# Estimates from a network trained on simulations (not calculations)

ML-r2SCAN+rVV10 gives orthorhombic NaAlF4(010)/tetragonal YSi2(001) (remark: this method failed a lab check) a work of separation W_sep of 0.32 J/m².